Surrogate-model predictions

Task: estimate the surrogate HSE06 result for the 1NN complex of a single N atom replacing O with Li on the Sc sublattice in bixbyite Sc2O3 (remark: shallow levels aren't counted).
Answer: ε(-2/-3) above the valence band maximum 3.21 eV

Q: What does ML-estimated HSE06 give for a complex of vanadium at an interstitial site and a substitutional Mg atom in C in Fd$\bar{3}$m, No. 227 (remark: shallow levels aren't counted)?
A: The trap level E$_{t}$ − E$_{v}$ (+1/0) is 2.14 eV.

Q: What does ML-r2SCAN give for I(i)^+1 in SrTiO3 in I4/mcm (tetragonal)?
A: The rate-limiting migration barrier is 1.31 eV.

Task: estimate the estimated r2SCAN result for Mn interstitial in the +3 charge state in tetragonal ZrO2.
Answer: migration barrier 2.11 eV

Q: What does ML-predicted HSE06 give for a complex of a single Mo atom replacing Ge and Ti substituting for Ge at nearest-neighbour separation in alpha-quartz GeO2 (remark: shallow levels aren't counted)?
A: The position of the +1/0 level above the VBM is 3.21 eV.

Task: estimate the ML-HSE06 result for a nearest-neighbor pair of a Li_Ga substitution and In in place of one Ga atom in beta-Ga2O3 (remark: shallow levels aren't counted).
Answer: E(0/-1) − E_VBM 1.36 eV

Q: What does ML-HSE06 give for a Se atom occupying an O site paired with Zr in place of one Al atom in θ-Al2O3 (remark: shallow levels aren't counted)?
A: The thermodynamic charge transition level (+2/+1) from the valence band is 0.89 eV.

Q: What does surrogate HSE06 give for the Li_i defect and one H atom in an interstitial position on neighbouring sites in cubic GaAs?
A: The association energy for H_i(-1) + Li_i(+1) → H_i–Li_i(0) is 0.8 eV.

Task: estimate the estimated HSE06 result for substitutional S on the N site next to the Cl_N substitutional defect in wurtzite GaN (remark: shallow levels aren't counted).
Answer: transition level for +3/+1 relative to the VBM 2.62 eV

Q: What does surrogate r2SCAN give for Li migration by the vacancy mechanism in In2O3 in Ia-3 (bixbyite, on In's site, paired with a vacancy of In, charge -5)?
A: The energy barrier for diffusion (excluding formation) is 1.56 eV.

Task: estimate the surrogate HSE06 result for substitutional Cd on the Ga site and Ta on the Ga sublattice on neighbouring sites in zinc-blende GaP.
Answer: binding energy (positive if they attract) (between neutral defects) 1.78 eV

Q: What does surrogate HSE06 give for the nearest-neighbour pair of the C interstitial and Y occupying one Si site in α-quartz SiO2 (remark: shallow levels aren't counted)?
A: The depth of the +1/0 level below the CBM is 4.23 eV.

Task: estimate the ML-predicted HSE06 result for Si substituting for Ti immediately neighbouring the Nb-on-Ti substitution in anatase TiO2 (remark: shallow levels aren't counted).
Answer: ε(+2/+1) measured down from the conduction band edge 3.06 eV

Task: estimate the ML-HSE06 result for a complex of the Hf-on-Zn substitution and N on the Se sublattice at nearest-neighbour separation in zinc-blende ZnSe in F-43m (remark: shallow levels aren't counted).
Answer: +1/0 ionization level above the VBM 2.38 eV

Q: What does ML-estimated HSE06 give for the 1NN complex of Te substituting for O with a single O interstitial in wurtzite ZnO?
A: The binding energy (positive if they attract) (Fermi level at mid-gap) is 0.1 eV.

Task: estimate the ML-predicted HSE06 result for one Ag atom in place of a host Si atom paired with Ni occupying one Si site at nearest-neighbour distance in 4H-SiC (remark: shallow levels aren't counted).
Answer: -2/-3 charge-state transition energy above the VBM 2.11 eV